Compound	Space group	Method	Predicted band gap [eV]
Rb2Mg5B4N8	C2/c	ML-DFT-HSE06	3.67
Tc3Al2Ti3O16	Pm	ML-PBE0	1.61